Estimates from a network trained on simulations for known or invented materials (not first-principles results):

When Hf6SnN2 (space group P-31m) is calculated with ML-DFT (r2SCAN), the ν is 0.30.